Formula; Symmetry; Case; Method; Ionization energy [eV]
ZnSnSiO5 (20-1); P21/m; -; ML-r²SCAN; 7.4
BaFe2S4; Fddd; (001) surface; ML-r²SCAN+rVV10; 4.9
LiZnN; P-6m2; (10-11) surface; ML-r²SCAN; 3.3
Ba2N2Te (001); C2/m; -; ML-r²SCAN+rVV10; 2.8
Si9Ge6N10O15 (100); Ima2; -; ML-r²SCAN+rVV10; 6.9
barium zirconium nitride (BaZrN2); P4/nmm; (001) face; ML-r²SCAN; 2.2
magnesium tungsten oxide (Mg4WO7); F-43m; (110) face; ML-r²SCAN; 6.1
Ba2AsCl (10-14); R-3m; -; ML-r²SCAN+rVV10; 3.2
sodium copper nitride (Na2CuN); P-3m1; (10-10) face; ML-r²SCAN+rVV10; 2.1
Zn6B2O9 (2-1-11); P-31m; -; ML-r²SCAN; 5.8
cesium cerium scandium sulfide (Cs2CeSc2S6); C2/m; (101) face; ML-r²SCAN+rVV10; 5.0
YGa3O6; P42/nmc; (110) surface; ML-r²SCAN; 6.4